These calculated values have been blurred a little, so none is exact

When B on C's site next to B on C's site in C [Fd-3m] is calculated with approximate HSE06 hybrid DFT, the E_b (B_C⁻¹ + B_C⁻¹ → (B_C-B_C)⁻², energy cost of separating the pair) is -2.23 eV.

We ran approximate HSE06 hybrid DFT on Cd on In's site next to Mg on In's site in zinc-blende InP [F-43m] (remark: the host may rearrange around Cd_In–Mg_In(0)) and found that its E_b (Cd_In⁻¹ + Mg_In⁻¹ + 2 h⁺ → (Cd_In-Mg_In)⁰, energy cost of separating the pair) is -0.12 eV.

When Zn on Cu's site next to Zn on Cu's site in Cu2O [Pn-3m] is calculated with approximate HSE06 hybrid DFT, the E_b (Fermi energy at mid-gap, energy cost of separating the pair) is 0.4 eV.

When Y on Hf's site next to interstitial H in HfSiO4 [I41/amd] is calculated with approximate HSE06 hybrid DFT, the E_b (Y_Hf⁻¹ + Hᵢ⁻¹ → (Y_Hf-Hᵢ)⁻², energy cost of separating the pair) is 0 eV.

We ran approximate HSE06 hybrid DFT on the Si_Sc–Si_Sc complex in cubic Sc₂O₃ [Ia3̄, No. 206] (remark: the host may rearrange around Si_Sc–Si_Sc(+4)) and found that its E_b (Si_Sc⁺¹ + Si_Sc⁺¹ + 2 h⁺ → (Si_Sc-Si_Sc)⁺⁴, energy cost of separating the pair) is 0.48 eV.

When the Ga_Ge–Bi_Ge complex in Ge-I is calculated with approximate HSE06 hybrid DFT, the E_b (Bi_Ge⁺¹ + Ga_Ge⁻¹ → (Bi_Ge-Ga_Ge)⁰, energy cost of separating the pair) is 0.41 eV.

When the Si_Zr–C_O complex in baddeleyite (ZrO₂) is calculated with approximate HSE06 hybrid DFT, the E_b (neutral defects, energy cost of separating the pair) is 1.59 eV.

When Si on C's site next to a vacancy of C in 4H-SiC [P63mc] is calculated with approximate HSE06 hybrid DFT (remark: Si_C–v_C can rearrange into a lower defect), the E_b (neutral defects, energy cost of separating the pair) is 1.63 eV.

We ran approximate HSE06 hybrid DFT on the V_Ga–Si_Ga complex in β-Ga₂O₃ [C2/m, No. 12] (remark: the host may rearrange around Si_Ga–v_Ga(+1); Si_Ga–v_Ga can rearrange into a lower defect; v_Ga can rearrange into a lower defect) and found that its E_b (Si_Ga⁺¹ + V_Ga⁰ → (Si_Ga-V_Ga)⁺¹, energy cost of separating the pair) is 1.07 eV.

We ran approximate HSE06 hybrid DFT on the Ti_Si–C_Si complex in beta-Si₃N₄ [P6₃/m, No. 176] and found that its E_b (neutral defects, energy cost of separating the pair) is -0.05 eV.

We ran approximate HSE06 hybrid DFT on the V_O–Si_Y complex in C-type Y₂O₃ and found that its E_b (Si_Y⁺¹ + V_O⁺² → (Si_Y-V_O)⁺³, energy cost of separating the pair) is 0.71 eV.

When the S_O–Ca_Hf complex in m-HfO₂ is calculated with approximate HSE06 hybrid DFT, the E_b (Ca_Hf⁻² + S_O⁺² → (Ca_Hf-S_O)⁰, energy cost of separating the pair) is 1.94 eV.

We ran approximate HSE06 hybrid DFT on the Hᵢ–Ga_Zn complex in wurtzite ZnO [P6₃mc, No. 186] and found that its E_b (Ga_Zn⁺¹ + Hᵢ⁺¹ → (Ga_Zn-Hᵢ)⁺², energy cost of separating the pair) is -0.01 eV.

When the Fᵢ–Fᵢ complex in diamond cubic Si [Fd3̄m, No. 227] is calculated with approximate HSE06 hybrid DFT, the E_b (Fᵢ⁺¹ + Fᵢ⁺¹ → (Fᵢ-Fᵢ)⁺², energy cost of separating the pair) is -0.03 eV.

We ran approximate HSE06 hybrid DFT on Y on Al's site next to a vacancy of N in wurtzite AlN [P63mc] and found that its E_b (Fermi energy at the valence band edge, energy cost of separating the pair) is 1.08 eV.

When N on S's site next to a vacancy of S in 2H-WS2 [P63/mmc] is calculated with approximate HSE06 hybrid DFT, the E_b (N_S⁰ + V_S⁰ → (N_S-V_S)⁰, energy cost of separating the pair) is 0.16 eV.